Surrogate-model predictions

Calculations on La_Hf-O_i in m-HfO2 with surrogate HSE06 yield an E_bind ((La_Hf–O_i)[1+] from La_Hf[1−] + O_i[2+], positive = bound) of 1.25 eV. With ML-predicted r2SCAN, we obtain for V_Si-mediated As_Si diffusion in 4H-SiC (charge state -1) a migration barrier of 3.96 eV. With estimated HSE06, we obtain for Ga_Al-Sn_Al in α-Al2O3 (R-3c, no. 167) an E_bind ((Ga_Al–Sn_Al)[3−] from Ga_Al[2−] + Sn_Al[1−], positive = bound) of -0.22 eV. Calculations on Sb on Ga's site next to a vacancy of N in wurtzite GaN (P63mc) with ML-estimated HSE06 (remark: shallow levels aren't counted) yield a (3+/2+) triple donor level above the valence band of 1.58 eV. Calculations on In_Si-Zr_Si in Si with ML-predicted HSE06 yield an E_bind (neutral defects, positive = bound) of 0.36 eV.